# Values estimated by a neural network (not simulated directly)

Crystal & Space group & Functional & Largest squared electromechanical coupling factor for thickness-shear vibration [%] \\
\hline
rhombohedral Bi$_3$Al$_2$Ho$_3$Ca$_6$O$_{21}$ & R3, no. 146 & ML-DFT-r2SCAN & 2.3 \\
trigonal Mg$_5$Te$_4$S & P3m1, no. 156 & ML-r²SCAN+rVV10 and r²SCAN & 5.2 \\
CaTiTeO6 & P312 & ML-DFT-r2SCAN & 0.1 \\
orthorhombic HgAg$_2$GeS$_4$ & Pmn2$_1$, no. 31 & ML-DFT-r2SCAN & 7.4 \\
Ba2Li2TeSeF2 & P4mm & ML-DFT-r2SCAN & 0.3 \\
ScNb3(AsO4)6 & R3 & ML-DFT-r2SCAN & 0.6 \\
orthorhombic CaTeF$_6$ & Fdd2, no. 43 & ML-DFT-r2SCAN & 8.3 \\
Ca2NiGe2O7 & Pmn21 & ML-r²SCAN+U and HSE06 & 1.3 \\
GdNb3(VO4)6 & R3 & ML-DFT-r2SCAN & 1.4 \\
monoclinic AlInLi$_2$S$_4$ & Pc, no. 7 & ML-DFT-r2SCAN & 3.7 \\
cubic Co$_4$AlCuSe$_8$ & F$\bar{4}$3m, no. 216 & ML-r²SCAN and HSE06 & 0.2 \\
monoclinic Sn$_2$SeO$_3$ & Cm, no. 8 & ML-r²SCAN+rVV10 and r²SCAN & 1.7 \\
orthorhombic TcZr$_{15}$O$_{32}$ & Cmc2$_1$, no. 36 & ML-r²SCAN+U and HSE06 & 0.7 \\
Cs3Dy3Si2SnSe12 & P212121 & ML-r²SCAN+rVV10 and r²SCAN & 0.6 \\
tetragonal SrZnGe$_2$N$_4$ & I$\bar{4}$, no. 82 & ML-DFT-r2SCAN & 9.7 \\
monoclinic AlAgSSe & Cc, no. 9 & ML-r²SCAN+rVV10 and r²SCAN & 5.7 \\
tetragonal WHfMgO$_6$ & P4$_2$nm, no. 102 & ML-DFT-r2SCAN & 0.2 \\
rhombohedral Er$_4$Ca$_3$O$_9$ & R32, no. 155 & ML-DFT-r2SCAN & 0.7 \\
MgCdTe2 & P63cm & ML-r²SCAN+rVV10 and r²SCAN & 1.4 \\
tetragonal WCuCsTe$_4$ & I$\bar{4}$, no. 82 & ML-DFT-r2SCAN & 1.0 \\
tetragonal Sc$_2$YNdO$_6$ & I$\bar{4}$m2, no. 119 & ML-DFT-r2SCAN & 0.6 \\
trigonal VGaTlF$_6$ & P312, no. 149 & ML-r²SCAN+U and HSE06 & 0.2 \\
hexagonal Al$_2$ZnTe$_3$S & P6$_3$mc, no. 186 & ML-r²SCAN+rVV10 and r²SCAN & 0.4 \\
monoclinic MgAu$_2$SiSe$_2$S$_2$ & C2, no. 5 & ML-DFT-r2SCAN & 3.7 \\